Surrogate-model predictions

crystal; symmetry; system; method; remark; result
4H-SiC; P63mc; O_C-Cr_i pair; ML-estimated HSE06; shallow levels aren't counted; transition level above valence band (+1/0) 2.4 eV
corundum (Al2O3); -; Nb at an Al site next to an extra, interstitial Cr atom; ML-estimated HSE06; shallow levels aren't counted; transition level above valence band (+3/+2) 2.94 eV
wurtzite AlN; -; nearest-neighbour configuration of the Cr_i defect and As occupying one N site; surrogate HSE06; shallow levels aren't counted; ε(+2/+1) referenced to the valence band edge 2.16 eV
monoclinic HfO2; P21/c; vacancy of O next to interstitial N; ML-HSE06; shallow levels aren't counted; transition level above valence band (+1/-1) 3.05 eV